Rough figures, taken from calculations and perturbed at random.

The short answer is that the approximate HSE binding energy (positive if they attract) (Fermi level at mid-gap) for the Sc$_{Si}$–Si$_{C}$ pair in 4H-carborundum is -0.2 eV.
At the approximate HSE level, the metastable transition level below conduction band (0/-1) for the Cl$_{O}$–O$_{i}$ pair in monoclinic zirconium(IV) oxide (P2$_{1}$/c, no. 14) (remark: Cl_O–O_i(0) has rearranged away from the named sites) is 3.09 eV.
For Co migration by the vacancy mechanism in Rh (Fm-3m, fcc, on Rh's site, paired with a vacancy of Rh), the solute-vacancy binding energy (positive if they attract) expected from approximate r²SCAN is about -0.1 eV.
What does approximate r²SCAN give for the segregation energy at the deepest site of Ru-doped Mo at 650 K? about -1.56 eV.
Approximate HSE predicts the binding energy (positive if they attract) (between neutral defects) for the Ga$_{Al}$–V$_{Al}$ pair in AlN (aluminium nitride) (remark: Ga_Al–v_Al can rearrange into a lower defect; v_Al can rearrange into a lower defect) to be about 0.3 eV.
Entry for β-Ga2O3/β-Al1.5In0.5O3 on β-Al1.5In0.5O3(−201) (remark: this method failed a lab check: barrier for holes): approximate dielectric-dependent hybrid with spin–orbit coupling hole barrier from the first layer into the second = 0.2 eV.
In the approximate HSE description of N on C's site next to P on C's site in C (Fd-3m), the transition level above valence band (+1/0) is about 2.8 eV.
The short answer is that the approximate r²SCAN+rVV10 with HSE06 band edges conduction offset (film less substrate) for the Ge$_{3}$N$_{4}$ (10-10) [P31c]/CuGaSe$_{2}$ (101) [I-42d] heterojunction is 1.55 eV.
Turning to PtSeTe/Mo$_{0.25}$W$_{0.75}$S$_{2}$ bilayer (remark: this method failed a lab check: barrier for holes), the approximate r²SCAN+rVV10 with HSE06 band edges hole barrier from the lower sheet into the upper amounts to -1.12 eV.
The table lists the approximate HSE06 (VASP, unrelaxed, k points: 2) segregation energy from the bulk for As_Si in the film at the a-Ti$_{0.50}$Si$_{0.50}$/Si interface (sample 1, site 1, neighbors: 4 Ti, 1 Si) as about -1.1 eV.
Based on approximate r²SCAN, the partition energy (inside In0.25Ga0.75As less inside GaAs) for the In$_{0.25}$Ga$_{0.75}$As/GaAs(001) heterojunction with an interfacial Bi_As defect (1.56×10¹⁴ cm⁻²) is estimated at 0.01 eV.
The short answer is that the approximate PBE0 transition level below conduction band (+1/-1) for the Ge$_{Ga}$–V$_{O}$ pair in β-gallium sesquioxide (remark: at or just beyond a band edge in HSE06) is -0.1 eV.
In the case of the Ti$_{Hf}$–N$_{i}$ pair in monoclinic hafnium(IV) oxide (P2$_{1}$/c, no. 14) (remark: Ti_Hf–N_i can rearrange into a lower defect), the metastable transition level above valence band (+1/0) from approximate r²SCAN is about 1.8 eV.
For reference, the approximate HSE binding energy (positive if they attract) (Fermi level at the conduction band's bottom) for the P$_{Si}$–P$_{Si}$ pair in alpha-quartz silicon(IV) oxide (remark: the host may rearrange around P_Si–P_Si(-2)) is 0.72 eV.
The metastable transition level above valence band (-1/-2) that approximate HSE assigns to the Y$_{Hf}$–H$_{i}$ pair in orthorhombic HfO$_{2}$ (hafnium(IV) oxide) (Pca2$_{1}$, no. 29) is 2.4 eV.
Checked the approximate r²SCAN+rVV10 with HSE06 band edges valence offset (film less substrate) for P-43m Cu3VS4(110) on Pnma LaCrO3(001) and got 1.23 eV.
Entry for Nb-doped Cu at 500 K: approximate r²SCAN segregation energy at the deepest site = -0.7 eV.
